# Approximate values from a learned model

1. amorphous SiO2/HfO2 interface modified by an oxide layer of 50 at.% V and 50 at.% Ti on a cation basis: ML-DFT (r2SCAN) (remark: a learned potential made the glass; this method failed a lab check; the HfO2 is largely crystalline) Vth shift -0.207 V
2. stack with a mixed oxide of strontium (50%) and indium (50%) between amorphous SiO2 and amorphous HfO2 at a coverage of 3.6×10¹⁴ cations/cm²: ML-DFT (r2SCAN) (remark: a learned potential made the glass; this method failed a lab check; the HfO2 is largely crystalline) Vth shift -0.777 V
3. amorphous SiO2/HfO2 interface modified by an oxide layer of 50 at.% Lu and 50 at.% Tl on a cation basis: ML-DFT (r2SCAN) (remark: a learned potential made the glass; this method failed a lab check; the HfO2 is largely crystalline) Vth shift -0.742 V
4. amorphous SiO2/HfO2 interface modified by an oxide layer of 75 at.% Y and 25 at.% Dy on a cation basis: ML-DFT (r2SCAN) (remark: a learned potential made the glass; this method failed a lab check; the HfO2 is largely crystalline) Vth shift -0.390 V
5. amorphous SiO2/HfO2 interface modified by an oxide layer of 50 at.% Al and 50 at.% Ra on a cation basis: ML-DFT (r2SCAN) (remark: a learned potential made the glass; this method failed a lab check; the HfO2 is largely crystalline) Vth shift -0.607 V
6. amorphous SiO2/HfO2 interface modified by an oxide layer of 75 at.% Ag and 25 at.% Sr on a cation basis: ML-DFT (r2SCAN) (remark: a learned potential made the glass; this method failed a lab check; the HfO2 is largely crystalline) Vth shift -1.058 V
7. amorphous SiO2/HfO2 interface modified by an oxide layer of 75 at.% W and 25 at.% Ce on a cation basis: ML-DFT (r2SCAN) (remark: a learned potential made the glass; this method failed a lab check; the HfO2 is largely crystalline) Vth shift -0.393 V
8. amorphous SiO2/HfO2 interface modified by an oxide layer of 75 at.% Pb and 25 at.% P on a cation basis: ML-DFT (r2SCAN) (remark: a learned potential made the glass; this method failed a lab check; the HfO2 is largely crystalline) Vth shift -0.856 V
9. amorphous SiO2/HfO2 with an oxide layer of 75% Ag and 25% Mo: ML-DFT (r2SCAN) (remark: a learned potential made the glass; this method failed a lab check; the HfO2 is largely crystalline) Vth shift -0.859 V
10. amorphous SiO2/HfO2 interface modified by an oxide layer of 50 at.% Ce and 50 at.% Tm on a cation basis: ML-DFT (r2SCAN) (remark: a learned potential made the glass; this method failed a lab check; the HfO2 is largely crystalline) Vth shift -0.381 V
11. amorphous SiO2/HfO2 interface modified by an oxide layer of 75 at.% W and 25 at.% Pa on a cation basis: ML-DFT (r2SCAN) (remark: a learned potential made the glass; this method failed a lab check; the HfO2 is largely crystalline) Vth shift -0.224 V
12. amorphous SiO2/HfO2 interface modified by an oxide layer of 75 at.% V and 25 at.% Al on a cation basis: ML-DFT (r2SCAN) (remark: a learned potential made the glass; this method failed a lab check; the HfO2 is largely crystalline) Vth shift -0.069 V